Surrogate-model predictions

zinc-blende SiC, nearest-neighbour configuration of one Se atom in place of a host C atom and Ge occupying one C site / ML-HSE06 / binding energy (positive if they attract) (Ge_C(0) + Se_C(+2) → Ge_C–Se_C(+2)) -0.14 eV